Task: estimate the ML-DFT-r2SCAN result for Ge₄CrIn₄ in I4/mmm, #139.
Answer: universal anisotropy index 1.00

Q: What does ML-DFT-r2SCAN give for Ga₃Mn₁₆Ta₂Si₃ in Pca2₁, #29?
A: The universal anisotropy index is 0.140.

Task: estimate the ML-DFT-r2SCAN result for Th₃La₂Sr₄O₁₃ in R3̄c, #167.
Answer: universal anisotropy index 0.281

Q: What does ML-r²SCAN+rVV10 give for ULa₂K₂S₆ in C2/m, #12?
A: The universal anisotropy index is 1.66.

Task: estimate the ML-r²SCAN+U result for Y₂SF₄ in R3̄m, #166.
Answer: universal anisotropy index 0.224

Q: What does ML-DFT-r2SCAN give for Co₃MoTi₄ in P4/mmm, #123?
A: The universal anisotropy index is 0.096.

Task: estimate the ML-DFT-r2SCAN result for Cu₂Zn₅Nb in I4/mmm, #139.
Answer: universal anisotropy index 1.23

Task: estimate the ML-r²SCAN+rVV10 result for Ca(H2PO2)2 in C2/c.
Answer: universal anisotropy index 3.4

Task: estimate the ML-DFT-r2SCAN result for CuRh₂Ti in P4/mmm, #123.
Answer: universal anisotropy index 0.72

Task: estimate the ML-DFT-r2SCAN result for Co₃N in P6̄m2, #187.
Answer: universal anisotropy index 0.143

Q: What does ML-r²SCAN+rVV10 give for Ag₁₀In₁₀Te₁₅Se₃O₂ in Amm2, #38?
A: The universal anisotropy index is 0.89.

Task: estimate the ML-DFT-r2SCAN result for Y₂₁Te₆Ru₄Rh₂ in Imm2, #44.
Answer: universal anisotropy index 0.150

Task: estimate the ML-DFT-r2SCAN result for ordered Ni₂Ge₀.₅Si₀.₅ in Pmn2₁, #31.
Answer: universal anisotropy index 1.20

Q: What does ML-DFT-r2SCAN give for Zn₂RhBa in Cmcm, #63?
A: The universal anisotropy index is 1.22.

Task: estimate the ML-DFT-r2SCAN result for La9Al3Cu2 in P-3m1.
Answer: universal anisotropy index 0.30

Q: What does ML-DFT-r2SCAN give for WRu₆ in R3̄, #148?
A: The universal anisotropy index is 0.097.

Q: What does ML-r²SCAN+rVV10 give for Zn₅Ge₅Se₈S₂ in R3̄m, #166?
A: The universal anisotropy index is 0.57.

Task: estimate the ML-DFT-r2SCAN result for BaSr5 in C2/m.
Answer: universal anisotropy index 4.5

Q: What does ML-DFT-r2SCAN give for GaMn₈Nb₃ in P3m1, #156?
A: The universal anisotropy index is 0.066.

Task: estimate the ML-DFT-r2SCAN result for Ag₃Pd₂Li in P4/mmm, #123.
Answer: universal anisotropy index 2.34

Q: What does ML-DFT-r2SCAN give for Sr2GeS3F2 in Pnma?
A: The universal anisotropy index is 0.186.

Task: estimate the ML-DFT-r2SCAN result for BaCoZn2 in Cmcm.
Answer: universal anisotropy index 1.44

Task: estimate the ML-r²SCAN+rVV10 result for Ti₂SiS₅ in P1, #1.
Answer: universal anisotropy index 2.9

Q: What does ML-DFT-r2SCAN give for MnMgGe in Pnma, #62?
A: The universal anisotropy index is 0.233.